Estimates, from a fitted model

compound | ML-estimated electron effective mass [m₀]
AlGaZnO4 = 0.337
Ba0.0575Cd1.0925In1.7Sn0.15O4 = 0.223
Br0.2Te0.8 = 0.185
beryllium phosphide (Be3P2) = 0.357
NaCdSb = 0.155
Ge0.35Sn0.65S = 0.331
Cd1.45In1.1Sn0.4275Mn0.0225O4 = 0.198
NaMn4P3 = 1.33
bromine monochloride (BrCl) = 2.18
Cd1.45In1.1Sn0.423Ge0.027O4 = 0.197
I2O7 = 0.74
K2Yb2CdTeS4 = 4.57
MnZnS3 = 1.81
HgMo2O8Rb2 = 2.79
RbHgSb = 0.0497
InGaZn0.5Sr1.5O5 = 0.323
Ag2GeP2 = 0.165
cubic Mg0.11Hg0.89Te (F-43m, #216) = 0.0327
tetragonal CeCd0.7As1.6Sb0.4 (P4/nmm, #129) = 2.15
aluminum monoselenide (AlSe) = 0.52
KCdSb = 0.093
InAlAs2 = 0.085
aluminum monoiodide (AlI) = 0.478
Na3BiO3 = 1.24
cubic Pb0.6Sn0.4Se (Fm-3m, #225) = 0.051
SrCe2Te5 = 2.43
BaCr2Se4 = 0.73
Sr7H12Br2 (P-6) = 1.59
Sr0.94La0.06SnO3 = 0.375
LuGaCa3O6 = 0.484
Gd2Zn6BClO10 = 0.413
InGaMg2O5 = 0.305